# Output of a DFT surrogate for known or invented materials (not calculations)

Calculations on ZrNi on diamond(111) with ML-r²SCAN yield an energy per unit interface area of 2.73 J m-2.
With ML-r²SCAN, we obtain for LaB6 on Si(110), with segregated Te an energy per unit interface area of 1.45 J m-2.
Calculations on YNi on Si(111), with segregated In with ML-r²SCAN yield an energy per unit interface area of -0.71 J m-2.
With ML-r²SCAN, we obtain for β-Ga2O3(001) contacted by TaV2 an energy per unit interface area of -1.16 J m-2.
Calculations on AlP(001) contacted by V2Ga5 with ML-r²SCAN yield an energy per unit interface area of 1.18 J m-2.
With ML-r²SCAN, we obtain for Ge(110) contacted by RhIn an energy per unit interface area of 0.52 J m-2.
Calculations on ZnTe(110) contacted by NbB2 with ML-r²SCAN yield an energy per unit interface area of 1.39 J m-2.
Calculations on α-Ga2O3(0001) contacted by Hf2Ga with ML-r²SCAN yield an energy per unit interface area of -3.60 J m-2.
Calculations on ErS on 6H-SiC(000-1) with ML-r²SCAN yield an energy per unit interface area of 1.54 J m-2.
With ML-r²SCAN, we obtain for Ga2AsSb(001) contacted by Rh2P an energy per unit interface area of 0.80 J m-2.
With ML-r²SCAN, we obtain for ZnS(110) contacted by AuGa2 an energy per unit interface area of 0.69 J m-2.
With ML-r²SCAN, we obtain for RhAs on AlAs(110) an energy per unit interface area of 0.76 J m-2.